{"formula": "NdZr15Zn3Sb7", "sg": "P3m1", "xc": "ML-r2SCAN+rVV10", "imaginary dielectric function ε2 (interband only) at 3 eV": 13}
{"formula": "ScNiH4", "sg": "Cmc21", "xc": "ML-r2SCAN", "imaginary dielectric function ε2 (interband only) at 3 eV": 6.8}
{"formula": "Sr4Ag2Au", "sg": "P63/mmc", "xc": "ML-r2SCAN", "imaginary dielectric function ε2 (interband only) at 3 eV": 2.9}
{"formula": "Sr8GaCuNi", "sg": "Pmn21", "xc": "ML-r2SCAN+rVV10", "imaginary dielectric function ε2 (interband only) at 3 eV": 3.7}
{"formula": "Ti9Ta4Al11", "sg": "Cmmm", "xc": "ML-r2SCAN", "imaginary dielectric function ε2 (interband only) at 3 eV": 15}
{"formula": "Sc3In3Ag3Sn4S18", "sg": "Pmn21", "xc": "ML-r2SCAN+rVV10", "imaginary dielectric function ε2 (interband only) at 3 eV": 4.7}
{"formula": "CaMnGe3", "sg": "P63/mmc", "xc": "ML-r2SCAN", "imaginary dielectric function ε2 (interband only) at 3 eV": 19}
{"formula": "Pd5Au6Sb", "sg": "P4/mmm", "xc": "ML-r2SCAN", "imaginary dielectric function ε2 (interband only) at 3 eV": 10}
{"formula": "Cr2Rh3Ir3", "sg": "P-6m2", "xc": "ML-r2SCAN", "imaginary dielectric function ε2 (interband only) at 3 eV": 27}
{"formula": "Ni8Ga", "sg": "I4/mmm", "xc": "ML-r2SCAN", "imaginary dielectric function ε2 (interband only) at 3 eV": 10}
{"formula": "Mg6AlPd", "sg": "R-3m", "xc": "ML-r2SCAN", "imaginary dielectric function ε2 (interband only) at 3 eV": 6.6}
{"formula": "PtGa2Zn8", "sg": "C2/m", "xc": "ML-r2SCAN", "imaginary dielectric function ε2 (interband only) at 3 eV": 15}
{"formula": "Sn4IrSeS4", "sg": "P-62m", "xc": "ML-r2SCAN+rVV10", "imaginary dielectric function ε2 (interband only) at 3 eV": 17}
{"formula": "ordered Zr0.5Ti0.5Pd3", "sg": "P4/mmm", "xc": "ML-r2SCAN", "imaginary dielectric function ε2 (interband only) at 3 eV": 26}
{"formula": "Y6CS5", "sg": "C2/m", "xc": "ML-r2SCAN", "imaginary dielectric function ε2 (interband only) at 3 eV": 2.3}
{"formula": "BaMoAuBi2", "sg": "P21/m", "xc": "ML-r2SCAN+rVV10", "imaginary dielectric function ε2 (interband only) at 3 eV": 15}